* titanium tantalum cobalt boride TiTa2CoB3 [Cmcm], (021) slab: ML-DFT (r2SCAN) E_surf 3.45 J m-2
* Zn4Te3Se [P-43m]: ML-DFT (r2SCAN) compression modulus 53 GPa
* La0.5Bi0.5ScO3/K0.5Na0.5NbO3 heterostructure, strained to PrScO3 (001): an ML model of a dielectric-dependent hybrid with spin–orbit coupling (remark: this method failed a lab check) valence-band edge of La0.5Bi0.5ScO3 above that of K0.5Na0.5NbO3 0.63 eV
* hafnium nickel nitride Hf4Ni2N [Fd-3m], (331) slab: ML-r2SCAN+rVV10 E_surf 2.64 J m-2
* hexagonal Zr5Al3C(10-10) deposited on cubic YPd3(100): ML-r2SCAN+rVV10 (remark: this method failed a lab check) ideal work of separation 4.06 J m-2
* strontium indium oxide Sr5In6O14 [P21/c], Sr_i center, Δμ at the growth limit of lowest defect ΔHf: ML-r2SCAN with HSE06 band edges (remark: further charges may be stable) formation energy ΔEf with the Fermi level at the center of the bandgap 1.44 eV
* fcc Pd(111)/cubic BaSnO3(110): ML-r2SCAN+rVV10 with HSE06 band edges (remark: this method failed a lab check) φBn -0.02 eV
* La3N2F3 [C2/m], (20-1) slab, from the bulk band edges: ML-hybrid DFT (HSE06) valence band maximum below the vacuum level 4.39 eV
* LaY2N3 [P61], (12-30) surface: ML-DFT (r2SCAN) valence band maximum below the vacuum level 2.63 eV
* rhombohedral PdCoO2(01-12)/orthorhombic InSbS3(001): ML-r2SCAN+rVV10 with HSE06 band edges (remark: this method failed a lab check) φBn 0.45 eV
* K6Ca3SiBi3H5 [P4mm]: ML-r2SCAN+rVV10 CBM effective mass 0.41 m_e
* barium hafnium tungsten oxide BaHfWO6 [Pnma]: ML-DFT (r2SCAN) compression modulus 101 GPa